This document contains no calculations or measurements, only machine-learned estimates of what each named method would give. Some random noise has been added.

When the Na(110)/B-ended MoB2(0001) (rhombohedral MoB2 structure) junction incorporating Mg at 8.5 atoms per nm² (remark: not checked against measurements) is treated with estimated r2SCAN, the relaxed work of separation (cost per unit area of detaching the film, with the impurity on the more favourable face) is 0.89 J/m².
If estimated HSE06 is used for a single B atom replacing Si directly beside interstitial Zn in SiGe, ordered as zinc blende (the real alloy is random), the resulting neutral-state binding energy is 1.0 eV.
We consider Nb3Ir (relaxed from COD 4124664) on Si(111) with an interstitial Hf atom at the interface (remark: an idealized interface), for which the estimated r2SCAN interfacial dopant segregation energy is -3.2 eV.
The estimated r2SCAN+rVV10 prediction for the relaxed separation energy per unit area of the Sn(100)/FeB-type TiSi(001) boundary decorated with B at 14.2 atoms per nm² (remark: this method has passed no lab check, and failed one on pairs that react) is 1.2 J/m2.
In estimated HSE06, the defect-pair binding energy associated with Re occupying one Al site and Se occupying one O site in adjacent positions in the rhombohedral LaAlO3 lattice (remark: all defects neutral) is 0.8 eV.
Our estimated r2SCAN estimate of the bulk-to-interface transfer energy (dopant energy at the best interface site minus that in the semiconductor) for the N interstitial at the boundary between Ge(110) and a film of NbGe2 (remark: an idealized interface) is -1.7 eV.
Method: estimated HSE06; property: pair dissociation energy (energy needed to split the neutral pair into isolated neutral defects); structure: a pair of adjacent defects in Ge (Fd-3m) comprising O on a host lattice site and substitutional Y; value: 3.3 eV.
With estimated r2SCAN+rVV10, the relaxed interfacial work of separation for the K(110)/tungsten carbide-type MoC(10-11) junction incorporating H at 3.3 atoms per nm² (remark: this method has passed no lab check, and failed one on pairs that react) is 0.9 J/m².
